Machine-learning estimates, not calculations

estimated HSE06 run on wurtzite AlN, complex of substitutional Ta on the Al site and one K atom in place of a host Al atom at nearest-neighbour separation (remark: shallow levels aren't counted) finished: transition level for 0/-1 relative to the VBM = 4.56 eV
ML-predicted r2SCAN run on Pt (Fm-3m), rhenium migration by the vacancy mechanism, fcc, on Pt's site, paired with a vacancy of Pt finished: hopping barrier for long-range diffusion = 1.69 eV
ML-predicted HSE06 run on SiC (F-43m), As hopping via vacancies, 3C, on C's site, paired with a vacancy of C, charge 0 finished: rate-limiting migration barrier = 5.09 eV
estimated HSE06 run on α-Al2O3, nearest-neighbour configuration of interstitial Fe and the O interstitial finished: binding energy (positive if they attract) (Fe_i(+1) + O_i(-2) → Fe_i–O_i(-1)) = 1.55 eV
ML-HSE06 run on zinc-blende GaAs (F-43m), Ge_Ga-P_Ga complex finished: binding energy of the pair in charge state +2 = -0.25 eV
ML-HSE06 run on bixbyite In2O3 (Ia-3), first-neighbour pair formed by the B_In substitutional defect and C at a site normally held by O finished: binding energy (positive if they attract) (between neutral defects) = 2.04 eV
ML-estimated HSE06 run on monoclinic ZrO2, W on Zr's site next to interstitial Cu finished: Fermi-level-dependent binding energy at the host's own trapped hole's level = -0.85 eV
ML-estimated HSE06 run on alpha-SnO (P4/nmm), one Na atom in place of a host Sn atom and the P_Sn substitutional defect side by side finished: pair binding energy for a Fermi level at mid-gap = 0.58 eV